compound  space group  case  method  remark  result
NbBaRbO4  Cmmm  -  ML-DFT (r2SCAN)  -  hole effective mass mp* 2.84 m_e
ZnO(10-10) with a Mo3S4 overlayer  -  -  ML-r2SCAN with HSE06 band edges  this method failed a lab check  ΦBn 0.34 eV
Cd on amorphous Al2O3 with 4.5 O/nm² between them  -  -  ML-DFT (r2SCAN)  a learned potential made the glass; this method failed a lab check  Φm,eff 5.02 eV
HgCd2SiS4  Pmn21  P(Si) defect  ML-hybrid DFT (HSE06)  further charges may be stable  E(+1/0) - E_VBM 1.97 eV
interface of In0.75Al0.25As0.25P0.75 with ZnSe1−xTex (x = 0.1875), strained to GaAs (110)  -  -  ML-HSE06 + spin-orbit coupling  this method failed a lab check  ΔEv (In0.75Al0.25As0.25P0.75 relative to ZnSe0.8125Te0.1875) 0.30 eV
GaP(110) [F-43m] contacted by ScAl3(111) [Pm-3m]  -  -  ML-r2SCAN+rVV10 with HSE06 band edges  this method failed a lab check  ΦBn 1.08 eV
Rh5YO4  P-62c  -  ML-DFT (r2SCAN)  -  heat of formation -1.17 eV/atom
Zn3HgTe4  P-43m  Te vacancy, in the growth that favours it most  ML-r2SCAN+rVV10 with HSE06 band edges  further charges may be stable  midgap formation energy 1.96 eV